Machine-learning estimates, not calculations

formula & space group & case & method & result \\
\hline
alpha-alumina & R$\bar{3}$c & Al-site Lu neighboring Al-site Zn & ML-estimated DFT-HSE06 & pairing energy (> 0 is attractive) for (Lu$_\text{Al}$-Zn$_\text{Al}$)[-1] formed from Lu$_\text{Al}$[0] + Zn$_\text{Al}$[-1] 0.09 eV \\
zinc-blende SiGe & F-43m & As on Si's site next to Mn on Si's site, an ordered alloy & estimated DFT-HSE06 & pairing energy (> 0 is attractive) for Fermi energy at mid-gap 0.34 eV \\
zincblende zinc sulfide & - & S-site Cl neighboring O in an interstitial position & ML-predicted DFT-HSE06 & pairing energy (> 0 is attractive) for neutral pair from neutral constituents 0.84 eV \\
4H-silicon carbide & - & Si-site Pd neighboring Si-site Sn & estimated DFT-HSE06 & pairing energy (> 0 is attractive) for Fermi energy at the conduction band edge -0.06 eV \\
α-quartz silica & P3$_{2}$21 & Si vacancy neighboring Cu in an interstitial position & ML-DFT-HSE06 & pairing energy (> 0 is attractive) for (V$_\text{Si}$-Cu$_\text{i}$)[+1] formed from V$_\text{Si}$[0] + Cu$_\text{i}$[+1] 2.71 eV \\
wurtzite GaN & P63mc & As on Ga's site next to C on Ga's site & ML-estimated DFT-HSE06 & pairing energy (> 0 is attractive) for (As$_\text{Ga}$-C$_\text{Ga}$)[+3] formed from As$_\text{Ga}$[+2] + C$_\text{Ga}$[+1] -0.12 eV \\
monoclinic gallium oxide & - & Ga-site Re neighboring a native Ga interstitial & estimated DFT-HSE06 & pairing energy (> 0 is attractive) for neutral pair from neutral constituents 1.11 eV \\
tungstenite (tungsten disulfide) & P6$_{3}$/mmc & W vacancy neighboring Ni in an interstitial position & estimated DFT-HSE06 & pairing energy (> 0 is attractive) for (V$_\text{W}$-Ni$_\text{i}$)[-3] formed from V$_\text{W}$[-3] + Ni$_\text{i}$[0] 1.76 eV \\
B1 magnesium oxide & - & O-site F neighboring an O vacancy & ML-estimated DFT-HSE06 & pairing energy (> 0 is attractive) for (F$_\text{O}$-V$_\text{O}$)[+3] formed from F$_\text{O}$[+1] + V$_\text{O}$[+2] -0.76 eV \\
IGZO & P2/m & Ga-site Fe neighboring Zn-site Ti, ordered alloy & ML-predicted DFT-HSE06 & pairing energy (> 0 is attractive) for (Fe$_\text{Ga}$-Ti$_\text{Zn}$)[+2] formed from Fe$_\text{Ga}$[0] + Ti$_\text{Zn}$[+2] 0.04 eV \\
Si2N2O & Cmc21 & B on Si's site next to Hf on Si's site & ML-predicted DFT-HSE06 & pairing energy (> 0 is attractive) for Fermi energy at the conduction band edge -0.61 eV \\
β-silicon nitride & P6$_{3}$/m & Si-site Nb neighboring Si-site Sn & surrogate DFT-HSE06 & pairing energy (> 0 is attractive) for Fermi energy at the valence band edge 0.07 eV \\
monoclinic ZrO2 & P21/c & S on O's site next to Ta on Zr's site & ML-estimated DFT-HSE06 & pairing energy (> 0 is attractive) for Fermi energy at mid-gap 0.09 eV \\
wurtzite aluminum nitride & - & Al-site La neighboring Al-site Mg & surrogate DFT-HSE06 & pairing energy (> 0 is attractive) for (La$_\text{Al}$-Mg$_\text{Al}$)[-1] formed from La$_\text{Al}$[0] + Mg$_\text{Al}$[-1] 0 eV \\
cubic boron arsenide & F$\bar{4}$3m & B-site Be neighboring B-site Mg & ML-estimated DFT-HSE06 & pairing energy (> 0 is attractive) for (Be$_\text{B}$-Mg$_\text{B}$)[-1] formed from Be$_\text{B}$[-1] + Mg$_\text{B}$[-1] + h⁺ 0.01 eV \\
hafnon (hafnium silicate) & - & O-site S neighboring O-site Te & estimated DFT-HSE06 & pairing energy (> 0 is attractive) for (S$_\text{O}$-Te$_\text{O}$)[+6] formed from S$_\text{O}$[+4] + Te$_\text{O}$[+2] -0.79 eV \\
wurtzite ZnO & P63mc & N on O's site next to Y on Zn's site & ML-DFT-HSE06 & pairing energy (> 0 is attractive) for (N$_\text{O}$-Y$_\text{Zn}$)[+1] formed from N$_\text{O}$[0] + Y$_\text{Zn}$[+1] 0.1 eV \\
diamond (carbon) & - & Au substitutional neighboring a S substitutional & ML-estimated DFT-HSE06 & pairing energy (> 0 is attractive) for neutral pair from neutral constituents 6.32 eV \\
2H-tungsten diselenide & - & Se-site F neighboring Mn in an interstitial position & ML-estimated DFT-HSE06 & pairing energy (> 0 is attractive) for (F$_\text{Se}$-Mn$_\text{i}$)[+1] formed from F$_\text{Se}$[0] + Mn$_\text{i}$[+1] 1.02 eV \\
baddeleyite-type hafnium oxide & - & Hf-site Mn neighboring H in an interstitial position & ML-estimated DFT-HSE06 & pairing energy (> 0 is attractive) for (Mn$_\text{Hf}$-H$_\text{i}$)[0] formed from Mn$_\text{Hf}$[-1] + H$_\text{i}$[+1] 0.72 eV \\
germanium-I & - & Re substitutional neighboring a Te substitutional & ML-DFT-HSE06 & pairing energy (> 0 is attractive) for Fermi energy at the valence band edge -0.35 eV \\
diamond cubic silicon & - & F in an interstitial position neighboring a native Si interstitial & surrogate DFT-HSE06 & pairing energy (> 0 is attractive) for (F$_\text{i}$-Si$_\text{i}$)[-1] formed from F$_\text{i}$[-1] + Si$_\text{i}$[0] 1.66 eV \\
HfZrO4 & Pc & Ca on Hf's site next to Ge on Hf's site, an ordered alloy & ML-estimated DFT-HSE06 & pairing energy (> 0 is attractive) for (Ca$_\text{Hf}$-Ge$_\text{Hf}$)[-4] formed from Ca$_\text{Hf}$[-2] + Ge$_\text{Hf}$[-2] -0.36 eV \\
bixbyite indium oxide & Ia$\bar{3}$ & Li in an interstitial position neighboring a native O interstitial & estimated DFT-HSE06 & pairing energy (> 0 is attractive) for Fermi energy at mid-gap 0.28 eV \\
zincblende indium phosphide & F$\bar{4}$3m & P-site Cl neighboring P-site N & ML-estimated DFT-HSE06 & pairing energy (> 0 is attractive) for (Cl$_\text{P}$-N$_\text{P}$)[+1] formed from Cl$_\text{P}$[+1] + N$_\text{P}$[0] 0.17 eV \\
cubic gallium phosphide & - & Ga-site In neighboring Ga-site In & ML-predicted DFT-HSE06 & pairing energy (> 0 is attractive) for Fermi energy at the valence band edge 0 eV \\
wurtzite beryllium oxide & - & Be-site Sr neighboring Be-site Y & surrogate DFT-HSE06 & pairing energy (> 0 is attractive) for (Sr$_\text{Be}$-Y$_\text{Be}$)[+2] formed from Sr$_\text{Be}$[+1] + Y$_\text{Be}$[+1] -0.07 eV \\
tetragonal rutile tin dioxide & - & Sn-site B neighboring Sn-site Ga & surrogate DFT-HSE06 & pairing energy (> 0 is attractive) for (B$_\text{Sn}$-Ga$_\text{Sn}$)[0] formed from B$_\text{Sn}$[0] + Ga$_\text{Sn}$[0] 1.02 eV \\
zircon-type ZrSiO$_{4}$ & - & Si-site P neighboring Si-site Sr & estimated DFT-HSE06 & pairing energy (> 0 is attractive) for (P$_\text{Si}$-Sr$_\text{Si}$)[+3] formed from P$_\text{Si}$[+1] + Sr$_\text{Si}$[+2] -0.14 eV \\
fluorite calcium fluoride & - & Ca-site Ge neighboring a Ca vacancy & ML-estimated DFT-HSE06 & pairing energy (> 0 is attractive) for (Ge$_\text{Ca}$-V$_\text{Ca}$)[0] formed from Ge$_\text{Ca}$[+2] + V$_\text{Ca}$[-2] 1.91 eV \\
zincblende aluminum arsenide & - & Al-site Na neighboring Al-site Si & surrogate DFT-HSE06 & pairing energy (> 0 is attractive) for neutral pair from neutral constituents 2.18 eV \\
molybdenite (molybdenum disulfide) & P6$_{3}$/mmc & Mo-site Sn neighboring Mn in an interstitial position & ML-estimated DFT-HSE06 & pairing energy (> 0 is attractive) for neutral pair from neutral constituents 3.19 eV \\